According to ML-r2SCAN, Y$_{5}$Rh$_{4}$Ni$_{10}$(111) surface (P4/mbm) has a workfunction of 3.47 eV.